Learned estimates of DFT results for real and hypothetical materials (not calculations)

With ML-DFT (r2SCAN), we obtain for Pd5Rh5Se16 [I-42m] a plasma frequency of 1.91 eV.
With ML-DFT (r2SCAN), we obtain for Ba2Hf6Zr [C2/m] a plasma frequency of 2.54 eV.
With ML-DFT (r2SCAN), we obtain for BaAg4 [C2/m] a plasma frequency of 4.02 eV.
With ML-DFT (r2SCAN), we obtain for BaAgNiGe2 [I4/mcm] a plasma frequency of 4.24 eV.
With ML-DFT (r2SCAN), we obtain for Pd4InAs3 [Imm2] a plasma frequency of 3.94 eV.
With ML-r²SCAN+rVV10, we obtain for Ni3VSi4 [Pmm2] a plasma frequency of 3.06 eV.
With ML-DFT (r2SCAN), we obtain for Zr6Ir2Ga [Immm] a plasma frequency of 1.98 eV.
Calculations on Ag6In2Te [P-1] with ML-DFT (r2SCAN) yield a plasma frequency of 4.64 eV.
With ML-r²SCAN+rVV10, we obtain for Ba6Al15Bi13P12 [Pm] a plasma frequency of 1.93 eV.
With ML-DFT (r2SCAN), we obtain for Sr2ScZn3Sn4 [P-4m2] a plasma frequency of 4.00 eV.
With ML-DFT (r2SCAN), we obtain for ScNiLiGa [P-6m2] a plasma frequency of 4.71 eV.
With ML-DFT (r2SCAN), we obtain for La6Al12IrPt3Au2 [R-3m] a plasma frequency of 3.04 eV.